Machine-learning estimates, not calculations

compound & case & functional & equilibrium binding energy at mid-gap [eV] \\
\hline
α-Al2O3 & complex of a Ca_Al substitution and Fe on the Al site & surrogate HSE06 & 0.24 \\